Machine-learning estimates, not calculations

According to surrogate HSE06, the Mg_W-H_i complex in 2H-WSe2 [P63/mmc] (remark: shallow levels aren't counted) has a ε(0/-1) referenced to the valence band edge of 0.24 eV.

According to estimated HSE06, C on O's site next to Te on O's site in α-quartz SiO2 (remark: shallow levels aren't counted) has a (-1/-2) level measured from the valence band maximum of 5.55 eV.

According to surrogate HSE06, P on the Zr site beside Mg in place of one Hf atom in HfZrO4 [Pc] (an ordered alloy) (remark: shallow levels aren't counted) has a transition level above valence band (-3/-5) of 5.24 eV.

According to surrogate HSE06, an empty Be lattice site and the Mo-on-Be substitution side by side in wurtzite BeO (remark: shallow levels aren't counted) has a ε(-2/-4) − E_V of 9.07 eV.